| Compound | Symmetry | System | Theory | Remark | Acceptor ionization energy (0/-1) [eV] |
|---|---|---|---|---|---|
| triclinic ZnGe2As3 | No. 2 | Sc_Zn center | ML-DFT-HSE06 | further charges may be stable | 0.66 |
| YNbO4 | I41/a | interstitial Nb | ML-r2SCAN with HSE06 band edges | further charges may be stable | 4.59 |
| hexagonal BaGeSi3O9 | No. 188 | K_Ba center | ML-r2SCAN with HSE06 band edges | further charges may be stable | 1.28 |
| Si2SeS3 | Cm | N on Se's site | ML-DFT-HSE06 | further charges may be stable | 1.12 |
| tetragonal CuBSe2 | No. 122 | Se_B center | ML-DFT-HSE06 | further charges may be stable | 0.94 |
| AgIn5Se8 | P-42m | Mg on In's site | ML-r2SCAN+rVV10 with HSE06 band edges | further charges may be stable | 0.19 |
| tetragonal GaAg4BS9 | No. 82 | V_Ag center | ML-DD-RSH-CAM | further charges may be stable | 0.23 |
| monoclinic NiNb2O6 | No. 12 | Pt_Ni center | ML-r2SCAN with HSE06 band edges | further charges may be stable | 3.27 |
| orthorhombic CaLuScZrS6 | No. 74 | Cl_S center | ML-r2SCAN with HSE06 band edges | further charges may be stable | 2.46 |
| monoclinic Ba2CaAl2P4 | No. 12 | C_P center | ML-r2SCAN+rVV10 with HSE06 band edges | further charges may be stable | 0.09 |
| La3AgSiS7 | P63 | Si on S's site | ML-r2SCAN with HSE06 band edges | further charges may be stable | 1.93 |
| monoclinic Ca13SiNi2As2N10 | No. 14 | Si_i center | ML-DD-RSH-CAM | further charges may be stable | 1.38 |
| rhombohedral ScInN2 | No. 166 | N_In center | ML-DD-RSH-CAM | further charges may be stable | 1.55 |
| tetragonal Mg5Ag2Sb4 | No. 111 | C_Sb center | ML-r2SCAN+rVV10 with HSE06 band edges | further charges may be stable | 0.00 |
| monoclinic AgCuN2 | No. 12 | V_N center | ML-r2SCAN with HSE06 band edges | further charges may be stable | 0.83 |
| KCu2TaS4 | Ama2 | S vacancy | ML-DD-RSH-CAM | further charges may be stable | 3.42 |
| monoclinic Ba2B4Se13 | No. 14 | F_Se center | ML-DFT-HSE06 | further charges may be stable | 0.79 |
| triclinic NiMo2WSe4S4 | No. 1 | S_W center | ML-r2SCAN+rVV10 with HSE06 band edges | further charges may be stable | 0.72 |
| CsSb(PO4)2 | P-3 | Nb on O's site | ML-r2SCAN with HSE06 band edges | further charges may be stable | 4.02 |
| tetragonal AgAlS2 | No. 122 | N_S center | ML-DFT-HSE06 | further charges may be stable | 0.72 |
| tetragonal ZnSiAs2 | No. 122 | C_As center | ML-r2SCAN with HSE06 band edges | further charges may be stable | 0.02 |
| rhombohedral RbYS2 | No. 166 | In_Y center | ML-r2SCAN+rVV10 with HSE06 band edges | further charges may be stable | 3.07 |
| monoclinic ZnGeAsP | No. 9 | Ta_Zn center | ML-DD-RSH-CAM | further charges may be stable | 1.57 |
| hexagonal K6Na3GaSb4 | No. 194 | C_Sb center | ML-r2SCAN+rVV10 with HSE06 band edges | further charges may be stable | 1.18 |
| triclinic ZnBe13S15 | No. 2 | V_S center | ML-DFT-HSE06 | further charges may be stable | 2.19 |
| tetragonal InGaAs2 | No. 115 | Mg_Ga center | ML-DFT-HSE06 | further charges may be stable | 0.02 |
| tetragonal BaCu2O2 | No. 141 | H_i center | ML-DFT-HSE06 | further charges may be stable | 2.02 |
| orthorhombic CaLaInO4 | No. 29 | N_O center | ML-r2SCAN with HSE06 band edges | further charges may be stable | 1.82 |
| Cs4AsP3 | Amm2 | S on P's site | ML-r2SCAN+rVV10 with HSE06 band edges | further charges may be stable | 0.90 |
| LaZnPO | P4/nmm | Rh on O's site | ML-DFT-HSE06 | further charges may be stable | 0.79 |
| cubic CaF2 | No. 225 | Se_F center | ML-r2SCAN with HSE06 band edges | further charges may be stable | 4.89 |
| monoclinic Al2Ge2O7 | No. 15 | Ti_Al center | ML-DFT-HSE06 | further charges may be stable | 5.51 |